Estimates from a network trained on simulations for real and hypothetical materials (not first-principles results).

Calculations on the (100) face of Sn₂AgSe₄ (I4̄, #82) with ML-r²SCAN+rVV10 yield a work function of 4.9 eV.